{"compound": "hexagonal Hf3RuSi3Ge2", "space_group": "No. 189", "method": "ML-r2SCAN meta-GGA", "ρ × λ (best axis) [×10⁻¹⁶ Ω m²]": 18.9}
{"compound": "La2In8GaNi3Ir7", "space_group": "P4/mmm", "method": "ML-r2SCAN meta-GGA", "ρ × λ (best axis) [×10⁻¹⁶ Ω m²]": 16.0}